Approximate values: calculated results with some random noise added.

Entry for Mg on Hf's site next to Ti on Hf's site in HfO2 (Pca21) (remark: the host may rearrange around Mg_Hf–Ti_Hf(0); the host may rearrange around Mg_Hf(0)): approximate PBE0 E_bind for (Mg_Hf-Ti_Hf)⁰ from Mg_Hf⁰ + Ti_Hf⁰ (positive means attraction) = 1.22 eV.
Approximate DFT (r2SCAN) E_bind for (Ge_La-V_O)³⁺ from Ge_La⁺ + V_O²⁺ (positive means attraction) for a Ge atom occupying a La lattice site next to an O-site vacancy in A-La2O3: about 0.5 eV.
Applied to B on Si's site next to interstitial O in 4H-SiC (P63mc) (remark: B_Si–O_i(+1) can rearrange into a lower defect; B_Si–O_i can rearrange into a lower defect), approximate hybrid DFT (HSE06) gives the E_bind for EF at the VBM (positive means attraction) as 2.56 eV.
As for a Zn atom occupying a Ga lattice site next to an O-site vacancy in β-Ga2O3 (#12), the E_bind for (Zn_Ga-V_O)⁻ from Zn_Ga⁻ + V_O⁰ (positive means attraction) with approximate hybrid DFT (HSE06) comes out at 0.26 eV.
According to approximate PBE0, the E_bind for (Hf_Al-V_Al)⁰ from Hf_Al⁺ + V_Al⁻ (positive means attraction) for Hf on Al's site next to a vacancy of Al in alpha-Al2O3 (R-3c) (remark: v_Al can rearrange into a lower defect) equals 1.68 eV.
Checked the approximate hybrid DFT (HSE06) E_bind for EF at the VBM (positive means attraction) for an Al atom occupying a Si lattice site next to a F atom occupying an O lattice site in HfSiO4 (#141) and got 0.30 eV.
What does approximate DFT (r2SCAN) give for the E_bind for (Ca_Ga-Ga_i)²⁺ from Ca_Ga⁻ + Ga_i³⁺ (positive means attraction) of a Ca atom occupying a Ga lattice site next to a native Ga interstitial in GaN? 3.23 eV.
The approximate hybrid DFT (HSE06) result for the E_bind for (Si_Al-Ti_Al)⁺ from Si_Al⁺ + Ti_Al⁰ (positive means attraction) of a Si atom occupying an Al lattice site next to a Ti atom occupying an Al lattice site in α-Al2O3 (#167) is about 0.19 eV.
The predicted E_bind for (Cl_O-N_O)⁰ from Cl_O⁺ + N_O⁻ (positive means attraction) for a Cl atom occupying an O lattice site next to a N atom occupying an O lattice site in ZnO, using approximate DFT (r2SCAN), is about 0.1 eV.
In the case of a P atom occupying a S lattice site next to a S-site vacancy in 2H-MoS2 (#194), the E_bind for (P_S-V_S)⁻ from P_S⁻ + V_S⁰ (positive means attraction) from approximate DFT (r2SCAN) is 0.3 eV.
Applied to a Sc atom occupying a Ga lattice site next to a Ga-site vacancy in GaN (remark: Sc_Ga–v_Ga can rearrange into a lower defect), approximate DFT (r2SCAN) gives the E_bind for (Sc_Ga-V_Ga)⁻ from Sc_Ga⁰ + V_Ga⁻ (positive means attraction) as about 0.16 eV.
Method: approximate DFT (r2SCAN); property: E_bind for (C_O-Mg_Ga)⁰ from C_O⁺ + Mg_Ga⁻ (positive means attraction); structure: a C atom occupying an O lattice site next to a Mg atom occupying a Ga lattice site in monoclinic Ga2O3; value: 0.51 eV.
Modelling a C atom occupying an As lattice site next to a Si atom occupying an As lattice site in GaAs with approximate hybrid DFT (HSE06), one finds that the E_bind for EF at midgap (positive means attraction) is about -0.10 eV.
If you need the E_bind for Fermi level at the host's own trapped hole's level (positive means attraction) for S on O's site next to S on O's site in β-Ga2O3 (C2/m) (remark: S_O–S_O(+4) may not be converged; the host may rearrange around S_O–S_O(+4); S_O(+4) may not be converged; the host may rearrange around S_O(+4)), approximate hybrid DFT (HSE06) gives about -4.1 eV.
[approximate hybrid DFT (HSE06)] The E_bind for EF at the VBM (positive means attraction) for a Sc atom occupying a Ga lattice site next to interstitial F in GaN (remark: Sc_Ga–F_i(+1) can rearrange into a lower defect; Sc_Ga–F_i can rearrange into a lower defect; the host may rearrange around Sc_Ga–F_i(+1); F_i can rearrange into a lower defect) is about 1.1 eV.
